Compound & Theory & Remark & Result \\
\hline
junction between Zn$_{0.6875}$Hg$_{0.3125}$Se and In$_{0.0625}$Al$_{0.3125}$Ga$_{0.625}$As$_{0.125}$Sb$_{0.875}$, coherently strained to (001)-oriented Zn$_{0.625}$Cd$_{0.375}$Se & ML-HSE06 + spin-orbit coupling & this method failed a lab check & valence band discontinuity ΔE$_v$ (positive if higher in Hg$_{0.3125}$Zn$_{0.6875}$Se) -1.3 eV \\
junction between Ga$_{0.3125}$In$_{0.6875}$As and InAs, coherently strained to (001)-oriented AlP$_{0.25}$Sb$_{0.75}$ & ML-HSE06 + spin-orbit coupling & this method failed a lab check & valence band discontinuity ΔE$_v$ (positive if higher in In$_{0.6875}$Ga$_{0.3125}$As) 0.0 eV \\
junction between Al$_{0.0625}$In$_{0.9375}$P and GaSb$_{0.625}$As$_{0.375}$, coherently strained to (001)-oriented GaSb & ML-HSE06 + spin-orbit coupling & this method failed a lab check & valence band discontinuity ΔE$_v$ (positive if higher in In$_{0.9375}$Al$_{0.0625}$P) -0.7 eV \\
Al0.625Ga0.375As0.8125P0.1875/InP0.6875Sb0.3125 on InP(001) & ML-HSE06 + spin-orbit coupling & this method failed a lab check & valence band discontinuity ΔE$_v$ (positive if higher in Al$_{0.625}$Ga$_{0.375}$As$_{0.8125}$P$_{0.1875}$) -0.5 eV \\
junction between Ga$_{0.625}$In$_{0.375}$As and InP$_{0.3125}$As$_{0.6875}$, coherently strained to (001)-oriented GaAs & ML-HSE06 + spin-orbit coupling & this method failed a lab check & valence band discontinuity ΔE$_v$ (positive if higher in In$_{0.375}$Ga$_{0.625}$As) 0.0 eV \\
junction between AlSb and In$_{0.6875}$Al$_{0.3125}$As$_{0.5}$P$_{0.5}$, coherently strained to (001)-oriented GaAs & ML-HSE06 + spin-orbit coupling & this method failed a lab check & valence band discontinuity ΔE$_v$ (positive if higher in AlSb) 0.9 eV \\
In0.3125Al0.3125Ga0.375As0.25P0.75/GaAs0.625P0.375 on GaAs(001) & ML-HSE06 + spin-orbit coupling & this method failed a lab check & valence band discontinuity ΔE$_v$ (positive if higher in In$_{0.3125}$Al$_{0.3125}$Ga$_{0.375}$As$_{0.25}$P$_{0.75}$) -0.4 eV \\
junction between GaSb and AlSb$_{0.4375}$As$_{0.5625}$, coherently strained to (001)-oriented GaAs & ML-HSE06 + spin-orbit coupling & this method failed a lab check & valence band discontinuity ΔE$_v$ (positive if higher in GaSb) 1.0 eV \\
junction between Ga$_{0.125}$In$_{0.875}$As and In$_{0.6875}$Ga$_{0.3125}$As$_{0.375}$P$_{0.625}$, coherently strained to (001)-oriented InP & ML-HSE06 + spin-orbit coupling & this method failed a lab check & valence band discontinuity ΔE$_v$ (positive if higher in In$_{0.875}$Ga$_{0.125}$As) 0.3 eV \\
junction between Al$_{0.0625}$Ga$_{0.9375}$As$_{0.5}$Sb$_{0.5}$ and Zn$_{0.25}$Cd$_{0.625}$Mg$_{0.125}$S, coherently strained to (001)-oriented InP & ML-HSE06 + spin-orbit coupling & this method failed a lab check & valence band discontinuity ΔE$_v$ (positive if higher in Al$_{0.0625}$Ga$_{0.9375}$As$_{0.5}$Sb$_{0.5}$) 1.8 eV \\
junction between GaP$_{0.5625}$As$_{0.4375}$ and Ga$_{0.375}$In$_{0.625}$P, coherently strained to (001)-oriented In$_{0.875}$Al$_{0.125}$As & ML-HSE06 + spin-orbit coupling & this method failed a lab check & valence band discontinuity ΔE$_v$ (positive if higher in GaAs$_{0.4375}$P$_{0.5625}$) 0.3 eV \\
junction between Sn$_{0.0625}$Ge$_{0.9375}$ and GaSb$_{0.625}$As$_{0.375}$, coherently strained to (001)-oriented Si & ML-HSE06 + spin-orbit coupling & this method failed a lab check & valence band discontinuity ΔE$_v$ (positive if higher in Ge$_{0.9375}$Sn$_{0.0625}$) 0.0 eV \\
junction between Ga$_{0.625}$In$_{0.375}$As and InP, coherently strained to (001)-oriented GaAs & ML-HSE06 + spin-orbit coupling & this method failed a lab check & valence band discontinuity ΔE$_v$ (positive if higher in In$_{0.375}$Ga$_{0.625}$As) 0.4 eV \\
junction between Ge$_{0.03125}$Si$_{0.96875}$ and Ge, coherently strained to (001)-oriented Ge & ML-HSE06 + spin-orbit coupling & this method failed a lab check & valence band discontinuity ΔE$_v$ (positive if higher in Si$_{0.96875}$Ge$_{0.03125}$) -0.5 eV \\
Si0.0625Ge0.9375/In0.0625Al0.625Ga0.3125As0.9375Sb0.0625 on Si0.25Ge0.75(001) & ML-HSE06 + spin-orbit coupling & this method failed a lab check & valence band discontinuity ΔE$_v$ (positive if higher in Si$_{0.0625}$Ge$_{0.9375}$) 0.7 eV \\
AlAs0.5625P0.4375/Zn0.5Mg0.5Se on GaAs(001) & ML-HSE06 + spin-orbit coupling & this method failed a lab check & valence band discontinuity ΔE$_v$ (positive if higher in AlAs$_{0.5625}$P$_{0.4375}$) 0.7 eV \\
junction between Hg$_{0.125}$Cd$_{0.875}$S$_{0.625}$Se$_{0.375}$ and In$_{0.9375}$Al$_{0.0625}$As$_{0.9375}$P$_{0.0625}$, coherently strained to (110)-oriented AlSb & ML-HSE06 + spin-orbit coupling & this method failed a lab check & valence band discontinuity ΔE$_v$ (positive if higher in Hg$_{0.125}$Cd$_{0.875}$S$_{0.625}$Se$_{0.375}$) -0.9 eV \\
GaAs/AlAs0.9375P0.0625 on GaAs0.8125Sb0.1875(001) & ML-HSE06 + spin-orbit coupling & this method failed a lab check & valence band discontinuity ΔE$_v$ (positive if higher in GaAs) 0.6 eV \\
junction between InP$_{0.5625}$As$_{0.4375}$ and Al$_{0.625}$Ga$_{0.375}$As$_{0.375}$Sb$_{0.625}$, coherently strained to (001)-oriented InP & ML-HSE06 + spin-orbit coupling & this method failed a lab check & valence band discontinuity ΔE$_v$ (positive if higher in InAs$_{0.4375}$P$_{0.5625}$) -0.4 eV \\
junction between AlP$_{0.6875}$As$_{0.3125}$ and Ga$_{0.8125}$Al$_{0.1875}$P, coherently strained to (001)-oriented GaP & ML-HSE06 + spin-orbit coupling & this method failed a lab check & valence band discontinuity ΔE$_v$ (positive if higher in AlAs$_{0.3125}$P$_{0.6875}$) -0.2 eV \\
junction between Ga$_{0.5}$In$_{0.5}$N and Al$_{0.9375}$In$_{0.0625}$N, coherently strained to (10$\bar{1}$0)-oriented Al$_{0.625}$Ga$_{0.375}$N & ML-HSE06 + spin-orbit coupling & this method failed a lab check & valence band discontinuity ΔE$_v$ (positive if higher in In$_{0.5}$Ga$_{0.5}$N) 1.2 eV \\
junction between Al$_{0.5625}$In$_{0.4375}$As and In$_{0.875}$Ga$_{0.125}$As$_{0.5625}$P$_{0.4375}$, coherently strained to (001)-oriented In$_{0.8125}$Ga$_{0.1875}$P & ML-HSE06 + spin-orbit coupling & this method failed a lab check & valence band discontinuity ΔE$_v$ (positive if higher in In$_{0.4375}$Al$_{0.5625}$As) -0.2 eV \\
InP/InP0.5625Sb0.4375 on GaSb(001) & ML-HSE06 + spin-orbit coupling & this method failed a lab check & valence band discontinuity ΔE$_v$ (positive if higher in InP) -0.5 eV \\
junction between ZnTe$_{0.4375}$Se$_{0.5625}$ and Ga$_{0.375}$In$_{0.625}$P, coherently strained to (001)-oriented GaAs & ML-HSE06 + spin-orbit coupling & this method failed a lab check & valence band discontinuity ΔE$_v$ (positive if higher in ZnSe$_{0.5625}$Te$_{0.4375}$) 0.2 eV \\